Calculated results with some random noise added

compound; symmetry; case; functional; remark; result
ordered Hf0.5Zr0.5O2; Pc, monoclinic; N_O-Sr_Hf, ordered arrangement of the alloy atoms; approximate HSE06 hybrid DFT; "the host may rearrange around N_O–Sr_Hf(+6); N_O–Sr_Hf(+6) may not be converged; the host may rearrange around N_O(+5); N_O(+5) may not be converged; the host may rearrange around Sr_Hf(+1)"; binding energy of the complex ((N_O–Sr_Hf)⁶⁺ from N_O⁵⁺ + Sr_Hf⁺, positive = bound) 0.67 eV
alpha-Al2O3; -; Li_Al center; approximate HSE06 hybrid DFT; -; acceptor ionization energy (0/−) 1.29 eV
fcc Pt; -; V_Pt-mediated Ge_Pt diffusion; approximate r2SCAN meta-GGA; -; energy barrier for three-dimensional migration 1.29 eV
zinc-blende InP; -; Be interstitial migration, 2+ charge state; approximate r2SCAN meta-GGA; -; energy barrier for three-dimensional migration 0.99 eV